Surrogate-model predictions

{"formula": "P4/mmm CoPt(001) on I4/mcm Co2B(110)", "xc": "ML-predicted r2SCAN+rVV10", "work of separation [J m⁻²]": 4.13}
{"formula": "film of Zr5Si3(0001) (P6_3/mcm) on Si(111) (Fd-3m)", "xc": "ML-predicted r2SCAN+rVV10", "remark": "this method failed a lab check: work of separation", "work of separation [J m⁻²]": 3.3}